Surrogate-model predictions

estimated r²SCAN gives W_i migration in zinc telluride (charge state 0) a migration barrier of 1.2 eV.
ML-r²SCAN predicts that migration of the As_Ti–Va_Ti pair in titanium(IV) oxide (P42/mnm, #136) (rutile, charge state -3) has a migration barrier of 1.83 eV.
ML-predicted r²SCAN gives migration of the Nb_Zn–Va_Zn pair in zinc monoxide (charge state +1) a migration barrier of 1.79 eV.
estimated HSE gives Ga migration by the interstitial mechanism in Si2N2O (Cmc21) (orthorhombic, charge +3) a migration barrier of 0.72 eV.
estimated r²SCAN gives C_i migration in aluminum(III) oxide (C2/m, #12) (θ-phase, charge state +4) a migration barrier of 1.77 eV.
surrogate r²SCAN gives Mn_i migration in hafnium zirconate (Pc, #7) (ordered ferroelectric, charge state +3) a migration barrier of 2.19 eV.
estimated r²SCAN gives vanadium migration by the vacancy mechanism in SiC (F-43m) (3C, on Si's site, paired with a vacancy of Si, charge +2) a migration barrier of 5.96 eV.
ML-predicted HSE gives Hf_i migration in scandium sesquioxide (Ia-3, #206) (bixbyite, charge state +4) a migration barrier of 2.28 eV.
ML-predicted r²SCAN gives Pd_i migration in aluminium arsenide (charge state +2) a migration barrier of 0.82 eV.
ML-HSE predicts that H_i migration in diindium trioxide (Ia-3, #206) (bixbyite, charge state +1) has a migration barrier of 0.89 eV.
estimated r²SCAN predicts that S_i migration in carbon (Fd-3m, #227) (diamond-cubic, charge state +2) has a migration barrier of 4 eV.
surrogate r²SCAN predicts that Sb_i migration in gallium sesquioxide (C2/m, #12) (β-phase, charge state -1) has a migration barrier of 0.48 eV.